Machine-learning estimates, not calculations

Q: What does ML-r2SCAN+rVV10 give for rhombohedral Ti$_{8}$C$_{5}$(01-12) with a hexagonal BaAg$_{5}$(10-10) overlayer?
A: The work of separation is 1.97 J/m².

Task: estimate the ML-r2SCAN+rVV10 result for tetragonal Hf$_{3}$Si$_{2}$(110) with an orthorhombic CaAg(111) overlayer.
Answer: work of separation 2.27 J/m²

Q: What does ML-r2SCAN+rVV10 give for cubic Laves phase YPt$_{2}$(110) with a cubic CoAl(110) overlayer?
A: The work of separation is 3.43 J/m².

Q: What does ML-r2SCAN+rVV10 give for L-Mg$_{2}$NF(001) with a SiC(110) [F-43m] overlayer?
A: The work of separation is 2.17 J/m².

Task: estimate the ML-r2SCAN+rVV10 result for cubic Laves phase YRh$_{2}$(100) with a cubic PdCu$_{3}$(100) overlayer.
Answer: work of separation 3.57 J/m²

Q: What does ML-r2SCAN+rVV10 give for hexagonal Ti(0001) with a D88 Ti$_{5}$Si$_{3}$(10-10) overlayer?
A: The work of separation is 4.39 J/m².

Q: What does ML-r2SCAN+rVV10 give for post-perovskite CaPtO$_{3}$(001) with a cubic perovskite RbCaF$_{3}$(100) overlayer?
A: The work of separation is 1.16 J/m².

Task: estimate the ML-r2SCAN+rVV10 result for rhombohedral RbHoSe$_{2}$(11-20) with a tetragonal La$_{2}$O$_{2}$Te(101) overlayer.
Answer: work of separation 0.81 J/m²

Q: What does ML-r2SCAN+rVV10 give for hexagonal ZnO(10-10) with an orthorhombic Cu$_{3}$Ge(100) overlayer (remark: this method failed a lab check: work of separation)?
A: The work of separation is 1.29 J/m².

Q: What does ML-r2SCAN+rVV10 give for orthorhombic YF$_{3}$(010) with a tetragonal NbRu(101) overlayer (remark: this method failed a lab check: work of separation)?
A: The work of separation is 1.24 J/m².

Task: estimate the ML-r2SCAN+rVV10 result for cubic SiC$_{2}$N$_{4}$(110) with a chalcopyrite AgGaTe$_{2}$(101) overlayer.
Answer: work of separation 0.42 J/m²

Task: estimate the ML-r2SCAN+rVV10 result for MgAgAs-type HoAuSn(110) with a cubic SrZrO$_{3}$(110) overlayer.
Answer: work of separation 1.55 J/m²